Task: estimate the ML-r2SCAN result for Y2FeIn2 (Cm).
Answer: predicted VBM–CBM gap 0.00 eV

Task: estimate the ML-r2SCAN result for Zr2SiN4 (P21/c).
Answer: predicted VBM–CBM gap 2.09 eV

Q: What does ML-r2SCAN give for Sr3Zr3Sc16In (P2_1)?
A: The predicted VBM–CBM gap is 0.00 eV.

Task: estimate the ML-r2SCAN result for Y2Ir3ZnGa4 (Pm).
Answer: predicted VBM–CBM gap 0.00 eV

Task: estimate the ML-r2SCAN result for K2MgGeTe4 (I-42m).
Answer: predicted VBM–CBM gap 0.99 eV

Q: What does ML-r2SCAN give for HSbAgO2 (R-3m)?
A: The predicted VBM–CBM gap is 1.31 eV.

Task: estimate the ML-r2SCAN+rVV10 result for Sm7Mo7O30 (R-3) (remark: 4f levels left out).
Answer: predicted VBM–CBM gap 0.19 eV

Q: What does ML-r2SCAN give for Ca6Zn2Ni3SnRu3 (P3)?
A: The predicted VBM–CBM gap is 0.00 eV.

Q: What does ML-r2SCAN give for Rb2BaBe2F8 (R-3m)?
A: The predicted VBM–CBM gap is 7.71 eV.

Task: estimate the ML-r2SCAN+rVV10 result for C10H16INO (Pnnm).
Answer: predicted VBM–CBM gap 3.56 eV

Task: estimate the ML-r2SCAN result for Rb2TlIrF6 (P4_2/mcm).
Answer: predicted VBM–CBM gap 2.49 eV

Q: What does ML-r2SCAN give for Ti2ReB3 (Pnma)?
A: The predicted VBM–CBM gap is 0.00 eV.

Task: estimate the ML-r2SCAN result for HfMg3V2Zn3Ni3 (P4/nmm).
Answer: predicted VBM–CBM gap 0.00 eV

Task: estimate the ML-r2SCAN result for EuGa4P (P6/mmm).
Answer: predicted VBM–CBM gap 0.00 eV

Q: What does ML-r2SCAN+rVV10 give for B18H36I20S4 (P-1)?
A: The predicted VBM–CBM gap is 2.30 eV.

Task: estimate the ML-r2SCAN result for ordered Mg0.25Cd0.75Ag (Im-3m).
Answer: predicted VBM–CBM gap 0.00 eV

Q: What does ML-r2SCAN give for SeS2O6F6 (P1)?
A: The predicted VBM–CBM gap is 4.28 eV.

Task: estimate the ML-r2SCAN result for Ti6Ga6CoNi4Pt (P-4m2).
Answer: predicted VBM–CBM gap 0.00 eV

Q: What does ML-r2SCAN give for CoNi7Sn16 (Cmmm)?
A: The predicted VBM–CBM gap is 0.00 eV.

Q: What does ML-r2SCAN give for Li2Ti3Pd2IrSn2Al (I-4m2)?
A: The predicted VBM–CBM gap is 0.81 eV.

Task: estimate the ML-r2SCAN result for Hf4MgSc7Sn4 (P-42m).
Answer: predicted VBM–CBM gap 0.00 eV

Task: estimate the ML-r2SCAN+rVV10 result for ZnBeS2 (Pmn2_1).
Answer: predicted VBM–CBM gap 3.41 eV

Q: What does ML-r2SCAN give for AuRhAg6 (Fm-3m)?
A: The predicted VBM–CBM gap is 0.00 eV.

Q: What does ML-r2SCAN give for RbNaEu2O4 (P31m)?
A: The predicted VBM–CBM gap is 0.25 eV.

Q: What does ML-r2SCAN give for Y4ISn2Ir3 (R-3m)?
A: The predicted VBM–CBM gap is 0.00 eV.

Q: What does ML-r2SCAN give for HgTeSe2 (I-43m)?
A: The predicted VBM–CBM gap is 0.95 eV.

Q: What does ML-r2SCAN give for SnMoO4 (I4_1md)?
A: The predicted VBM–CBM gap is 0.00 eV.

Task: estimate the ML-r2SCAN result for PrY7Sc4Tl4O32 (P-1) (remark: 4f levels left out).
Answer: predicted VBM–CBM gap 2.29 eV

Q: What does ML-r2SCAN give for Cs2MgRhAs (Cmcm)?
A: The predicted VBM–CBM gap is 0.03 eV.

Q: What does ML-r2SCAN give for Y6NbAl9Pt2 (Pmmm)?
A: The predicted VBM–CBM gap is 0.00 eV.

Q: What does ML-r2SCAN give for Cu2YNpO6 (R-3)?
A: The predicted VBM–CBM gap is 0.49 eV.

Q: What does ML-r2SCAN give for La2ThGaBiRu2 (P3m1)?
A: The predicted VBM–CBM gap is 0.00 eV.